Learned estimates of DFT results for possibly hypothetical materials

We ran ML-DFT-r2SCAN on the (100) surface of Na6Sn2(BO3)4(TeO4) (#203) and found that its ionization energy is 5.35 eV. We ran ML-HSE06 + spin-orbit coupling on the In0.25Al0.75P/In0.3125Ga0.6875As0.4375P0.5625 interface grown on In0.0625Ga0.9375As(001) (remark: this method failed a lab check) and found that its hole barrier from In0.25Al0.75P into In0.3125Ga0.6875As0.4375P0.5625 is -0.58 eV. We ran ML-r2SCAN with HSE06 band edges on Pt3Ga in contact with c-BN(001) (remark: this method failed a lab check) and found that its electron Schottky barrier is 3.48 eV. When Sr3Au2Si2Te (#8) is calculated with ML-r2SCAN+rVV10, the bulk modulus is 52 GPa. When phosphorus substituting for arsenic in ZnGeAs2 (#122) is calculated with ML-r2SCAN with HSE06 band edges (remark: further charges may be stable), the (-/0) thermodynamic transition level above the valence band edge is 1.27 eV. We ran ML-DFT-r2SCAN on WMoCo (#107) and found that its ΔEf is 0.14 eV atom⁻¹. We ran an ML model of a dielectric-dependent hybrid + spin-orbit coupling on the β-In0.5Ga1.5O3/β-Al0.25Ga1.75O3 interface grown on β-Ga2O3(010) (remark: this method failed a lab check) and found that its electron barrier from β-In0.5Ga1.5O3 into β-Al0.25Ga1.75O3 is 0.75 eV. We ran ML-DFT-r2SCAN on the (01-11) surface of Li10Rh2H7 (#164) and found that its work function is 2.38 eV. When Hg3Te2Br2 (#15) is calculated with ML-r2SCAN+rVV10, the hole effective mass mp* is 1.11 m₀. When amorphous iron-copper-zirconium-phosphorus (33 at.% Fe, 31 at.% Cu, 20 at.% Zr and 16 at.% P) is calculated with ML-DFT-r2SCAN (remark: a learned potential made the glass), the formation energy is -0.25 eV atom⁻¹. When LiAg3HfTe4 (#215) is calculated with ML-r2SCAN+rVV10, the bulk modulus is 26.6 GPa. We ran ML-DFT-r2SCAN on SrAg2GeTe2Se2 (P-42m) and found that its estimated energy gap is 0.06 eV. We ran ML-r2SCAN+rVV10 on the cubic TaIr3(110)/hexagonal InGaO3(10-12) interface (remark: this method failed a lab check) and found that its interfacial work of separation is 2.80 J m-2. We ran ML-r2SCAN with HSE06's shift on amorphous Al-K-Si-B-O (cation ratio Al:K:Si:B = 28:26:25:21) (remark: a learned potential made the glass; this method failed a lab check) and found that its estimated Eg (Tauc) is 6.26 eV. When Pd8Bi (I4/mmm) is calculated with ML-DFT-r2SCAN, the plasma frequency ωp is 4.53 eV. When C8H8AgN3O3 (P-1) is calculated with ML-r2SCAN+rVV10, the hole effective mass mp* is 7.9 m₀. When Mg4AgAl (I422) is calculated with ML-DFT-r2SCAN, the ΔEf is -0.05 eV atom⁻¹. We ran ML-DFT-HSE06 on a sulfur vacancy defect in HfS2 (#227) (remark: further charges may be stable) and found that its (0/+) thermodynamic transition level above the valence band edge is 1.40 eV. We ran ML-DFT-r2SCAN on Ag2ZrTeSeS (#12) (300 K) and found that its kL (no isotope scattering) is 0.99 W m-1 K-1. When arsenic substituting for sulfur in HfSnS3 (#62) is calculated with ML-DFT-HSE06 (remark: further charges may be stable), the (-/0) thermodynamic transition level above the valence band edge is 0.39 eV. When the (110) surface of TiAl2SiHgO8 (C2) is calculated with ML-DFT-r2SCAN, the ionization energy is 7.49 eV. When the (11-20) surface of Mg3Cu8In (#156) is calculated with an ML model of the study of adsorption in HSE06+D4 (starting from r2SCAN's structures), the adsorption energy of hydrogen from HSE06 with the D4 dispersion correction is -0.51 eV. When the (110) surface of Li2TaAl (#216) is calculated with ML-DFT-r2SCAN, the work function is 3.70 eV. When Ca3Ta2O8 (C2/c) is calculated with ML-DFT-r2SCAN (remark: without LO-TO splitting), the top zone-centre optical mode is 812 1/cm.